Estimated by a model fitted to DFT

Task: estimate the ML-estimated HSE06 result for the Ge_Ga–Nᵢ center in beta-Ga₂O₃ (remark: shallow levels aren't counted).
Answer: transition level below conduction band (+2/+1) 2.24 eV

Task: estimate the surrogate HSE06 result for the Cd_Al–Niᵢ center in wurtzite AlN (remark: shallow levels aren't counted).
Answer: transition level above valence band (0/-1) 3.21 eV

Q: What does ML-predicted HSE06 give for S on O's site next to interstitial Li in rutile GeO2 (P42/mnm)?
A: The binding energy (positive if they attract) (Fermi level at the conduction band's bottom) is 0.12 eV.

Task: estimate the ML-HSE06 result for the Ge_C–In_C center in 4H-SiC.
Answer: binding energy (positive if they attract) (Ge_C(0) + In_C(+1) → Ge_C–In_C(+1)) 0.35 eV

Task: estimate the surrogate HSE06 result for the Au_Ge–Si_Ge center in diamond-cubic Ge.
Answer: binding energy (positive if they attract) (Fermi level at mid-gap) -0.02 eV

Task: estimate the ML-predicted HSE06 result for the Si_B–Mnᵢ center in hexagonal BN (remark: shallow levels aren't counted).
Answer: transition level above valence band (0/-1) 5.08 eV

Task: estimate the ML-predicted HSE06 result for In on Hf's site next to interstitial C in monoclinic HfO2 (P21/c) (remark: shallow levels aren't counted).
Answer: transition level above valence band (+3/0) 3.13 eV

Task: estimate the estimated HSE06 result for the Y_Si–Zn_Si center in low quartz (SiO₂).
Answer: binding energy (positive if they attract) (Y_Si(0) + Zn_Si(-1) → Y_Si–Zn_Si(-1)) 1.43 eV

Task: estimate the surrogate r2SCAN result for Pdᵢ migration in rhombohedral LiTaO₃ (charge state +2).
Answer: migration barrier 1.92 eV

Q: What does ML-predicted r2SCAN give for Biᵢ migration in θ-Al₂O₃ (charge state +3)?
A: The migration barrier is 1.57 eV.

Q: What does estimated HSE06 give for the Sn_Ge–V_Ge center in zinc-blende SiGe (No. 216) (an ordered alloy)?
A: The binding energy (positive if they attract) (Fermi level at mid-gap) is 0.44 eV.

Q: What does ML-predicted HSE06 give for C on La's site next to Hf on La's site in hexagonal La2O3 (P-3m1)?
A: The binding energy (positive if they attract) (Fermi level at mid-gap) is 0.64 eV.

Task: estimate the ML-estimated HSE06 result for the N_O–O_Si center in sinoite (Si₂N₂O).
Answer: binding energy (positive if they attract) (Fermi level at the valence band's top) 2.42 eV

Q: What does ML-predicted HSE06 give for interstitial Cr next to interstitial H in 2H-MoS2 (P63/mmc)?
A: The binding energy (positive if they attract) (between neutral defects) is 1.52 eV.

Q: What does estimated r2SCAN give for S migration by the interstitial mechanism in C (Fd-3m) (diamond-cubic, charge +1)?
A: The migration barrier is 2.61 eV.

Q: What does surrogate HSE06 give for the Ta_Zr–Coᵢ center in zircon (ZrSiO₄)?
A: The binding energy (positive if they attract) (Ta_Zr(-1) + Co_i(-1) + e⁻ → Ta_Zr–Co_i(-3)) is 0.93 eV.

Task: estimate the ML-predicted HSE06 result for the Na_Y–V_Y center in cubic Y₂O₃ (No. 206) (remark: shallow levels aren't counted).
Answer: transition level above valence band (0/-1) 1.34 eV

Q: What does ML-estimated HSE06 give for the V_O–Clᵢ center in wurtzite BeO (No. 186) (remark: shallow levels aren't counted)?
A: The transition level above valence band (-1/-3) is 8.39 eV.

Task: estimate the ML-estimated HSE06 result for the Se_As–V_Ga center in zinc-blende GaAs (No. 216) (remark: shallow levels aren't counted).
Answer: transition level above valence band (-1/-2) 0.45 eV

Q: What does ML-HSE06 give for the P_O–Zr_In center in bixbyite In₂O₃ (No. 206) (remark: shallow levels aren't counted)?
A: The transition level above valence band (+4/+2) is 1.3 eV.

Task: estimate the estimated HSE06 result for the Y_Ga–Mnᵢ center in wurtzite GaN (No. 186) (remark: shallow levels aren't counted).
Answer: transition level above valence band (+2/+1) 1.62 eV

Q: What does ML-estimated HSE06 give for the P_Ga–Kᵢ center in InGaZnO₄ (No. 10) (an ordered alloy) (remark: shallow levels aren't counted)?
A: The transition level above valence band (+3/+1) is 2.49 eV.

Task: estimate the estimated r2SCAN result for V_Si-mediated Cu_Si diffusion in fluorite-type CoSi₂.
Answer: migration barrier 1.67 eV

Task: estimate the ML-HSE06 result for the Ga_Si–Sr_Si center in beta-Si₃N₄.
Answer: binding energy (positive if they attract) (between neutral defects) 0.9 eV